Crystal	Symmetry	Case	Theory	Remark	Result
AlAs–Cd0.875Hg0.125S heterointerface, (001) orientation, at the in-plane lattice constant of InP	-	-	ML-HSE06 + spin-orbit coupling	this method failed a lab check	VBO (first layer − the second layer) 0.96 eV
Cu2CrS2	#11	(001) surface plane	an ML model of the study of adsorption in HSE06 (starting from r²SCAN+rVV10's structures)	-	hybrid-DFT (HSE06) adsorption energy for *H 0.33 eV
AuCu3 in contact with InGaP2 (110)	-	-	ML-r2SCAN	-	specific interface energy γi 0.83 J m-2
GaSb–InP0.875As0.125 heterointerface, (001) orientation, at the in-plane lattice constant of GaAs	-	-	ML-HSE06 + spin-orbit coupling	this method failed a lab check	CBO (second layer − the first layer) -0.33 eV
BaMg2P2	#139	(101) surface plane, from the bulk band edges	ML-r2SCAN	-	IP 4.04 eV
La3Te4Br	#62	-	ML-r²SCAN+rVV10	-	electron effective mass 0.54 m_e
V3Ag9Se8S4	#215	-	ML-r²SCAN+rVV10	-	formation energy per atom -0.38 eV atom⁻¹
CePuO2Sb	#107	-	ML-r2SCAN	-	formation energy per atom -2.83 eV atom⁻¹
amorphous La48Hf32Zn20 oxide	-	-	ML-r²SCAN+rVV10	a learned potential made the glass	mass density ρm 7.22 g/cc
K2PbTe4	#14	-	ML-r²SCAN+rVV10	-	electron effective mass 0.59 m_e
WSe2	#194	titanium at the tungsten position	ML-r²SCAN+rVV10 with HSE06 band edges	further charges may be stable	(0/-1) thermodynamic transition level above the valence band edge 0.29 eV
KTh2Zn2Ge2N2	#164	-	ML-r²SCAN+rVV10	-	bulk modulus B 60 GPa
Pt2CuGa	#139	(213) surface plane	ML-r2SCAN	-	vacuum work function 4.80 eV
NiBe3O	#115	(001) surface plane	ML-r2SCAN	-	vacuum work function 5.16 eV
Sr4Zn2Cu6Si4Ag3Au	#160	-	ML-r2SCAN	-	predicted E_gap 0.00 eV
CaCuTeO5	#15	-	ML-HSE06	-	predicted E_gap 3.38 eV